Estimates for ideal, clean interfaces

Compound & Theory & Remark & Work of separation (WoS) [J m-2] \\
\hline
P63/mmc Re(10-11) on P6/mmm LaCu2(0001) & ML-estimated r2SCAN+rVV10 & - & 3.89 \\
NiMnSb(100) grown on ScAuSn(100) & ML-estimated r2SCAN+rVV10 & this method failed a lab check: work of separation & 2.34 \\
PbS(110) grown on NaYS2(10-14) & ML-estimated r2SCAN+rVV10 & - & 0.57 \\
Ti3Al(0001) grown on ZrTe(10-11) & ML-estimated r2SCAN+rVV10 & - & 3.03 \\
Bi4Se3(0001) grown on Ag(110) & ML-estimated r2SCAN+rVV10 & - & 0.92 \\
NbFeSb(110) grown on cubic CuI(100) & ML-estimated r2SCAN+rVV10 & - & 0.89 \\
ZrH2(112) grown on Co2MnGa(110) & ML-estimated r2SCAN+rVV10 & - & 2.92 \\
P-3m1 Ta2C(0001) on P3221 SiO2(10-10) & ML-estimated r2SCAN+rVV10 & this method failed a lab check: work of separation & 3.49 \\
C2/m Pt3Si(110) on Pm-3m KZnF3(100) & ML-estimated r2SCAN+rVV10 & this method failed a lab check: work of separation & 0.99 \\
Imma BaPbO3(001) on Pnma ScAlO3(100) & ML-estimated r2SCAN+rVV10 & - & 1.61 \\
Fm-3m Co2FeSi(110) on P-4m2 AlInAs2(001) [zincblende (100)] & ML-estimated r2SCAN+rVV10 & this method failed a lab check: work of separation & 1.71 \\
KMgF3(100) grown on GaSb(100) & ML-estimated r2SCAN+rVV10 & - & 0.32 \\